{"compound": "cadmium chloride (0001) [R-3m] on lanthanum lutetium oxide (100) [Pnma]", "method": "ML-r2SCAN+rVV10", "remark": "this method failed a lab check", "ideal work of separation (W_sep) [J/m²]": 0.32}
{"compound": "titanium nitride (100) [Fm-3m] on Y5Si3 (10-10) [P63/mcm], fit 2", "method": "ML-r2SCAN+rVV10", "remark": "this method failed a lab check", "ideal work of separation (W_sep) [J/m²]": 1.80}
{"compound": "Co2MnSi (111) [Fm-3m] on CaZn2P2 (0001) [P-3m1]", "method": "ML-r2SCAN+rVV10", "remark": "this method failed a lab check", "ideal work of separation (W_sep) [J/m²]": 2.77}
{"compound": "Pm-3m ZrRu(110) on I-42d MgSiAs2(100), fit 3", "method": "ML-r2SCAN+rVV10", "remark": "this method failed a lab check", "ideal work of separation (W_sep) [J/m²]": 2.59}
{"compound": "cadmium bromide (0001) [P63mc] on gold(I) bromide (001) [P42/ncm]", "method": "ML-r2SCAN+rVV10", "remark": "this method failed a lab check", "ideal work of separation (W_sep) [J/m²]": 0.17}
{"compound": "P4/nmm ThOSe(001) on P4/nmm BiOBr(001)", "method": "ML-r2SCAN+rVV10", "remark": "this method failed a lab check", "ideal work of separation (W_sep) [J/m²]": 0.34}
{"compound": "Fm-3m Ir(111) on Pm-3n Nb3Pt(110)", "method": "ML-r2SCAN+rVV10", "remark": "this method failed a lab check", "ideal work of separation (W_sep) [J/m²]": 5.86}
{"compound": "niobium pentoxide (100) [C2/c] on platinum ditelluride (0001) [P-3m1]", "method": "ML-r2SCAN+rVV10", "remark": "this method failed a lab check", "ideal work of separation (W_sep) [J/m²]": 0.38}
{"compound": "silica (101) [P41212] on PtTe (0001) [R-3m]", "method": "ML-r2SCAN+rVV10", "remark": "this method failed a lab check", "ideal work of separation (W_sep) [J/m²]": 0.85}
{"compound": "germanium selenide (100) [Pnma] on gallium oxide (10-11) [R-3c], fit 3", "method": "ML-r2SCAN+rVV10", "remark": "this method failed a lab check", "ideal work of separation (W_sep) [J/m²]": 0.63}
{"compound": "potassium triselenide (010) [Cmc21] on gallium arsenide (110) [F-43m]", "method": "ML-r2SCAN+rVV10", "remark": "this method failed a lab check", "ideal work of separation (W_sep) [J/m²]": 0.47}
{"compound": "HfMo2 (111) [Fd-3m] on PtIn2 (111) [Fm-3m]", "method": "ML-r2SCAN+rVV10", "remark": "this method failed a lab check", "ideal work of separation (W_sep) [J/m²]": 3.23}
{"compound": "tantalum hemicarbide (10-10) [P-3m1] on tin telluride (110) [Fm-3m]", "method": "ML-r2SCAN+rVV10", "remark": "this method failed a lab check", "ideal work of separation (W_sep) [J/m²]": 2.76}
{"compound": "P63/mmc V2GaC(0001) on P42/mnm SnO2(100)", "method": "ML-r2SCAN+rVV10", "remark": "this method failed a lab check", "ideal work of separation (W_sep) [J/m²]": 4.50}
{"compound": "potassium (111) [Im-3m] on Cu3Al (100) [Pmmn]", "method": "ML-r2SCAN+rVV10", "remark": "this method failed a lab check", "ideal work of separation (W_sep) [J/m²]": 1.03}
{"compound": "copper (111) [Fm-3m] on lanthanum lutetium oxide (111) [Pnma]", "method": "ML-r2SCAN+rVV10", "remark": "this method failed a lab check", "ideal work of separation (W_sep) [J/m²]": 1.22}
{"compound": "lithium telluride (110) [Fm-3m] on molybdenum trioxide (100) [Pnma]", "method": "ML-r2SCAN+rVV10", "remark": "this method failed a lab check", "ideal work of separation (W_sep) [J/m²]": 0.53}
{"compound": "nickel monoaluminide (111) [Pm-3m] on molybdenum disulfide (0001) [R3m]", "method": "ML-r2SCAN+rVV10", "remark": "this method failed a lab check", "ideal work of separation (W_sep) [J/m²]": 1.21}
{"compound": "zinc silicon nitride (010) [Pna21] on niobium digermanide (0001) [P6222]", "method": "ML-r2SCAN+rVV10", "remark": "this method failed a lab check", "ideal work of separation (W_sep) [J/m²]": 2.50}
{"compound": "radium (110) [Im-3m] on Fe3Al2Si4 (010) [Cmcm]", "method": "ML-r2SCAN+rVV10", "remark": "this method failed a lab check", "ideal work of separation (W_sep) [J/m²]": 1.87}
{"compound": "TbZn (110) [Pm-3m] on samarium oxysulfide (01-11) [P-3m1]", "method": "ML-r2SCAN+rVV10", "remark": "this method failed a lab check", "ideal work of separation (W_sep) [J/m²]": 1.26}
{"compound": "cesium chloride (110) [Pm-3m] on yttrium antimonide (100) [Fm-3m]", "method": "ML-r2SCAN+rVV10", "remark": "this method failed a lab check", "ideal work of separation (W_sep) [J/m²]": 0.39}
{"compound": "R-3m LaCuO2(01-12) on R-3m CuAlO2(01-12)", "method": "ML-r2SCAN+rVV10", "remark": "this method failed a lab check", "ideal work of separation (W_sep) [J/m²]": 1.09}
{"compound": "Fm-3m Xe(110) on P-31c Ti6O(10-10), fit 2", "method": "ML-r2SCAN+rVV10", "remark": "this method failed a lab check", "ideal work of separation (W_sep) [J/m²]": 0.41}
{"compound": "P6/mmm TaB2(0001) on P63/mmc YSF(0001)", "method": "ML-r2SCAN+rVV10", "remark": "this method failed a lab check", "ideal work of separation (W_sep) [J/m²]": 1.12}
{"compound": "platinum silicide (011) [Pnma] on YGe3 (001) [Cmcm]", "method": "ML-r2SCAN+rVV10", "remark": "this method failed a lab check", "ideal work of separation (W_sep) [J/m²]": 2.02}
{"compound": "Ir2Si (010) [Pnma] on Ba2ZnBi2 (110) [Ibam]", "method": "ML-r2SCAN+rVV10", "remark": "this method failed a lab check", "ideal work of separation (W_sep) [J/m²]": 1.61}
{"compound": "potassium hexafluorosilicate (110) [Fm-3m] on iridium oxide (100) [P42/mnm], fit 2", "method": "ML-r2SCAN+rVV10", "remark": "this method failed a lab check", "ideal work of separation (W_sep) [J/m²]": 0.67}
{"compound": "calcium hydride iodide (001) [P4/nmm] on barium peroxide (001) [I4/mmm]", "method": "ML-r2SCAN+rVV10", "remark": "this method failed a lab check", "ideal work of separation (W_sep) [J/m²]": 0.27}
{"compound": "TbHg (100) [Pm-3m] on thallium chloride (110) [Pm-3m], fit 2", "method": "ML-r2SCAN+rVV10", "remark": "this method failed a lab check", "ideal work of separation (W_sep) [J/m²]": 1.81}
{"compound": "copper tantalum telluride (100) [P-43m] on LaPd3 (110) [Pm-3m]", "method": "ML-r2SCAN+rVV10", "remark": "this method failed a lab check", "ideal work of separation (W_sep) [J/m²]": 1.71}
{"compound": "Hf5Te4 (100) [I4/m] on Ag2ZnSiO4 (010) [Pc]", "method": "ML-r2SCAN+rVV10", "remark": "this method failed a lab check", "ideal work of separation (W_sep) [J/m²]": 1.45}